Neural-network predictions for known or invented materials:

Compound & Symmetry & Method & Result \\
\hline
Ca$_2$Ni$_5$Sb$_2$Ir$_2$O$_{20}$ & #5 & ML-r²SCAN+U and HSE06 & ion-clamped dielectric constant 6.3 \\
KCeSiS$_4$ & #11 & ML-HSE06 & ion-clamped dielectric constant 4.2 \\
magnesium nickel niobium oxide Mg$_3$NiNb$_2$O$_9$ & #150 & ML-r2SCAN & ion-clamped dielectric constant 4.4 \\
Th4Te3SO4 & P1 & ML-PBE0 & ion-clamped dielectric constant 7.4 \\
gallium aluminum nitride Ga$_3$Al$_2$N$_5$ & #4 & ML-r2SCAN & ion-clamped dielectric constant 4.9 \\
CsWO3F & P-1 & ML-r2SCAN & electronic part of the relative permittivity at the r²SCAN level 2.9 \\
calcium aluminum selenide CaAl$_2$Se$_4$ & #70 & ML-HSE06 & ion-clamped dielectric constant 5.2 \\
Sr$_8$Li$_8$ScAl$_7$F$_{48}$ & #9 & ML-r2SCAN & electronic part of the relative permittivity at the r²SCAN level 2.0 \\
Cs$_2$SrAs$_2$O$_7$ & #15 & ML-r2SCAN & ion-clamped dielectric constant 2.7 \\
Hf15TiO9N15 & R3 & ML-r²SCAN and HSE06 & ion-clamped dielectric constant 5.9 \\
silver beryllium tin sulfide Ag$_2$BeSnS$_4$ & #121 & ML-HSE06 & ion-clamped dielectric constant 6.0 \\
LiIn3GaP3TeS & C2 & ML-r2SCAN & electronic part of the relative permittivity at the r²SCAN level 8.0 \\
mercury beryllium selenide HgBeSe$_2$ & #115 & ML-r²SCAN and r²SCAN+rVV10 & ion-clamped dielectric constant 8.0 \\
Er6InGaS12 & P-1 & ML-r2SCAN & ion-clamped dielectric constant 6.1 \\
Rb$_2$Co$_3$V$_2$O$_8$(OH)$_2$ & #12 & ML-r²SCAN+U and HSE06 & ion-clamped dielectric constant 3.4 \\
radium americium tantalum oxide Ra$_2$AmTaO$_6$ & #87 & ML-r2SCAN & ion-clamped dielectric constant 5.0 \\
Zn2GeSiAs4 & I-4 & ML-HSE06 & ion-clamped dielectric constant 11 \\
rubidium cesium tantalum oxide RbCs$_3$Ta$_4$O$_{12}$ & #229 & ML-r2SCAN & electronic part of the relative permittivity at the r²SCAN level 4.9 \\
zirconium thorium oxide ZrTh$_7$O$_{16}$ & #166 & ML-r2SCAN & electronic part of the relative permittivity at the r²SCAN level 4.5 \\
BaTi$_3$B$_2$O$_{10}$ & #14 & ML-HSE06 & ion-clamped dielectric constant 4.1 \\
C4H5CdClN2O3 & P212121, orthorhombic & ML-r²SCAN and r²SCAN+rVV10 & ion-clamped dielectric constant 2.8 \\
Zn$_2$MoSiN$_4$ & #7 & ML-r2SCAN & electronic part of the relative permittivity at the r²SCAN level 9 \\
hafnium tin oxide HfSnO$_4$ & #65 & ML-HSE06 & ion-clamped dielectric constant 4.0 \\
cerium aluminum sulfide Ce$_3$AlS$_6$ & #36 & ML-HSEsol & ion-clamped dielectric constant 5.4 \\
Hg$_2$SnSiN$_4$ & #82 & ML-r2SCAN & electronic part of the relative permittivity at the r²SCAN level 9 \\
AgCrGeSe3 & Cmcm & ML-HSE06 & ion-clamped dielectric constant 12 \\
Mg2BaNb2O8 & Aem2 & ML-HSE06 & ion-clamped dielectric constant 3.3 \\
Mg$_4$Sn$_4$Sb$_2$As$_3$P$_3$ & #5 & ML-r²SCAN and r²SCAN+rVV10 & ion-clamped dielectric constant 10 \\
Tl2MnF6 & Fm-3m & ML-HSE06 & ion-clamped dielectric constant 2.9 \\
Y$_2$AgBiAl$_2$Ti$_2$O$_{12}$ & #1 & ML-r2SCAN & ion-clamped dielectric constant 5.2 \\
Li$_2$Cd$_6$H$_2$S$_4$·2H$_2$O & #12 & ML-r2SCAN & ion-clamped dielectric constant 4.7 \\
CaZnSi4O10 & P-1 & ML-HSE06 & ion-clamped dielectric constant 2.5 \\